Estimated by a model fitted to DFT

- Fm-3m Ir2P(100) on Cmcm HfTe5(010): surrogate r2SCAN+rVV10 interface separation energy 1.4 J/m2
- Cmcm ScGe2(010) on P21/c Co2Al9(001): surrogate r2SCAN+rVV10 interface separation energy 2.9 J/m2
- Os(0001)–TiO2-terminated BaTiO$_3$(001) interface: surrogate r2SCAN+rVV10 (remark: this method failed a lab check: a work of adhesion's change between two substrates) work of interfacial separation per unit area 2.1 J/m2
- HoTe(100) (Fm-3m) grown on Ca$_4$Bi$_2$O(001) (I4/mmm): surrogate r2SCAN+rVV10 (remark: this method failed a lab check: work of separation) interface separation energy 0.5 J/m2
- CuAl(001) (C2/m) grown on SnSe(100) (Pnma): surrogate r2SCAN+rVV10 (remark: this method failed a lab check: work of separation) interface separation energy 1.1 J/m2
- Fe$_3$Al$_2$Si$_4$(010) (Cmcm) grown on W$_5$Si$_3$(101) (I4/mcm): surrogate r2SCAN+rVV10 interface separation energy 3.8 J/m2
- Cmcm NbB(111) on Fm-3m ZrN(100): surrogate r2SCAN+rVV10 interface separation energy 2.8 J/m2
- LaPt$_2$(111) (Fd-3m) grown on GaP(110) (F-43m): surrogate r2SCAN+rVV10 (remark: this method failed a lab check: work of separation) interface separation energy 2 J/m2
- TiSb$_2$(101) (I4/mcm) grown on LaZn$_5$(0001) (P6/mmm): surrogate r2SCAN+rVV10 interface separation energy 2 J/m2
- NiSi(001) (Pnma) grown on BiVO$_4$(010) (Pbcn): surrogate r2SCAN+rVV10 (remark: this method failed a lab check: work of separation) interface separation energy 1.5 J/m2
- TiTc(110) (Pm-3m) grown on ZrPtGe(001) (Pnma): surrogate r2SCAN+rVV10 interface separation energy 4.1 J/m2
- PdCu$_3$(111) (Pm-3m) grown on RhSi(110) (P2$_1$3): surrogate r2SCAN+rVV10 interface separation energy 3.2 J/m2
- Cr(110) (Im-3m) grown on Ba$_2$PdF$_6$(100) (Cmce): surrogate r2SCAN+rVV10 (remark: this method failed a lab check: work of separation) interface separation energy 1.2 J/m2
- Pnma PtSi(011) on Pm-3m ThRh3(100): surrogate r2SCAN+rVV10 interface separation energy 4.6 J/m2
- W(110) (Im-3m) grown on AgSbF$_6$(110) (Ia-3): surrogate r2SCAN+rVV10 (remark: this method failed a lab check: work of separation) interface separation energy 2.8 J/m2
- Ti$_3$AlN(110) (Pm-3m) grown on LaS(100) (Fm-3m): surrogate r2SCAN+rVV10 interface separation energy 2 J/m2
- Re(0001) (P6$_3$/mmc) grown on Sc$_2$Te$_3$(001) (Fddd): surrogate r2SCAN+rVV10 (remark: this method failed a lab check: work of separation) interface separation energy 1.5 J/m2
- Ni$_3$Sn$_4$(001) (C2/m) grown on SrMg(111) (Pm-3m): surrogate r2SCAN+rVV10 interface separation energy 1.8 J/m2
- MoSi$_2$(001) (I4/mmm) grown on FePd(001) (P4/mmm): surrogate r2SCAN+rVV10 interface separation energy 4.3 J/m2
- Ta$_2$GaC(0001) (P6$_3$/mmc) grown on LuMg(110) (Pm-3m): surrogate r2SCAN+rVV10 interface separation energy 3.5 J/m2
- Ce(001)–α-silicon nitride-type Si$_3$N$_4$(10−10) interface: surrogate r2SCAN+rVV10 (remark: this method failed its lab check) work of interfacial separation per unit area 3.2 J/m2
- TaGe$_2$(0001) (P6$_2$22) grown on MgTiO$_3$(0001) (R-3): surrogate r2SCAN+rVV10 (remark: this method failed a lab check: work of separation) interface separation energy 1.3 J/m2
- Fm-3m ThSe(100) on P4/nmm ZrS(001): surrogate r2SCAN+rVV10 interface separation energy 0.8 J/m2
- InTe(100) (Fm-3m) grown on V$_2$GaC(0001) (P6$_3$/mmc): surrogate r2SCAN+rVV10 interface separation energy 2.4 J/m2